Estimates from a network trained on simulations for real and hypothetical materials (not first-principles results).

O migration by the vacancy mechanism in C13H20O7 (space group P21) (charge: -2, path: the easiest) was studied in ML-HSE06 on a learned potential's paths, where its migration barrier equals 1.02 eV. Interstitial Mg diffusion in Mg3Au2 intermetallic (space group P4132, No. 213) (path: the easiest) was studied in ML-r2SCAN on a learned potential's paths, where its migration barrier equals 0.25 eV. Within ML-HSE06 on a learned potential's paths, interstitial Sr diffusion in Sr2HfTiO6 (strontium hafnium titanium oxide) (space group P21/c, No. 14) (ion charge: 2, path: the easiest) is found to have a migration barrier of 0.62 eV. Ba migration by the interstitial mechanism in BaBiO(BO3) (space group Pnma) (charge: 2, path: the easiest) was studied in ML-HSE06 on a learned potential's paths, where its migration barrier equals 0.16 eV. Interstitial Ge diffusion in TiGe (titanium germanide) (space group Pnma, No. 62) (path: the easiest) was studied in ML-r2SCAN on a learned potential's paths, where its migration barrier equals 0.42 eV. Within ML-r2SCAN on a learned potential's paths, O migration by the vacancy mechanism in Mg4Nb2O9 (space group P-3c1) (charge: -2, path: the easiest) is found to have a migration barrier of 1.13 eV. Within ML-r2SCAN on a learned potential's paths, V_Sm migration in SmRhGe4 (samarium rhodium germanide) (space group Pmma, No. 51) (path: the easiest) is found to have a migration barrier of 2.59 eV. Interstitial Ag diffusion in Ag2 O3 S1 (space group P21/c, No. 14) (ion charge: 1, path: the easiest) was studied in ML-r2SCAN on a learned potential's paths, where its migration barrier equals 0.14 eV. Within ML-r2SCAN on a learned potential's paths, V_K migration in Ba2 K2 O2 Se2 Zn1 (space group I4/mmm, No. 139) (ion charge: 1, path: the easiest) is found to have a migration barrier of 0.47 eV. V_Ni migration in NiFeO2 (nickel iron oxide) (space group R-3m, No. 166) (ion charge: 1, path: the easiest) was studied in ML-HSE06 on a learned potential's paths, where its migration barrier equals 1.17 eV. Within ML-HSE06 on a learned potential's paths, interstitial Cs diffusion in Cs2UO4 (cesium uranium oxide) (space group I4/mmm, No. 139) (ion charge: 1, path: the easiest) is found to have a migration barrier of 0.16 eV. V_As migration in GaAs (gallium arsenide) (space group P42/mnm, No. 136) (ion charge: 2, path: the easiest) was studied in ML-r2SCAN on a learned potential's paths, where its migration barrier equals 1.40 eV. Within ML-r2SCAN on a learned potential's paths, V_Si migration in ordered Ge0.4375Si0.5625 (space group P1, No. 1) (path: the easiest) is found to have a migration barrier of 0.64 eV. Within ML-r2SCAN+rVV10 on a learned potential's paths, interstitial Mg diffusion in MgS (magnesium sulfide) (space group P63mc, No. 186) (ion charge: 2, path: the easiest) is found to have a migration barrier of 0.83 eV. V_S migration in Po5 S6 (space group P-3m1, No. 164) (path: the easiest) was studied in ML-r2SCAN+rVV10 on a learned potential's paths, where its migration barrier equals 0.91 eV. Within ML-HSE06 on a learned potential's paths, O migration by the vacancy mechanism in Tb2O3 (space group Ia-3) (charge: -2, path: the easiest) is found to have a migration barrier of 0.97 eV. Within ML-r2SCAN on a learned potential's paths, V_Gd migration in NaGdTiO4 (sodium gadolinium titanium oxide) (space group P-421m, No. 113) (ion charge: 1, path: the easiest) is found to have a migration barrier of 2.51 eV. Within ML-HSE06 on a learned potential's paths, V_Mg migration in C1 Mg1 N2 (space group R-3m, No. 166) (ion charge: 2, path: the easiest) is found to have a migration barrier of 1.25 eV. Within ML-r2SCAN on a learned potential's paths, H migration by the interstitial mechanism in C4H2O4Pb (space group P21/c) (charge: 2, path: the easiest) is found to have a migration barrier of 0.50 eV. V_Ni migration in wolframite-type NiWO4 (ion charge: 2, path: the easiest) was studied in ML-HSE06 on a learned potential's paths, where its migration barrier equals 1.83 eV. Within ML-r2SCAN on a learned potential's paths, interstitial Ba diffusion in Ba2MnTe3 (barium manganese telluride) (space group Pnma, No. 62) (ion charge: 2, path: the easiest) is found to have a migration barrier of 0.61 eV. V_Hf migration in Gd2MgHfO6 (gadolinium magnesium hafnium oxide) (space group P21/c, No. 14) (ion charge: 4, path: the easiest) was studied in ML-r2SCAN on a learned potential's paths, where its migration barrier equals 3.44 eV. Within ML-HSE06 on a learned potential's paths, V_Si migration in Ga5 Ge2 Si5 (space group Pbam, No. 55) (ion charge: 3, path: the easiest) is found to have a migration barrier of 0.70 eV. Ca migration by the interstitial mechanism in Ca2TiO4 (space group P4122) (charge: 2, path: the easiest) was studied in ML-HSE06 on a learned potential's paths, where its migration barrier equals 0.21 eV.